# Surrogate-model predictions for possibly hypothetical materials

Calculations on Ga₁₄MgCa (space group Imma) with ML-r2SCAN (remark: without LO-TO splitting) yield a maximum zone-center phonon frequency (no LO-TO splitting) of 245 cm^-1.
With ML-r2SCAN+rVV10, we obtain for ThNiBa₂S₅ (space group I4/mcm) (remark: without LO-TO splitting) a maximum zone-center phonon frequency (no LO-TO splitting) of 387 cm^-1.